Machine-learning estimates, not calculations

compound	space group	case	theory	result
Ge	Fd-3m	Y migration by the interstitial mechanism, diamond-cubic, charge +3	ML-predicted HSE06	migration barrier 1.37 eV
C	Fd-3m	empty C lattice site and one Na atom in an interstitial position side by side	ML-predicted HSE06	association energy for v_C(0) + Na_i(+1) → v_C–Na_i(+1) 2.85 eV